## CaAu2GaGe (P4/nmm)
ML-r2SCAN meta-GGA results
reflectance at a wavelength of 650 nm: 58.9 %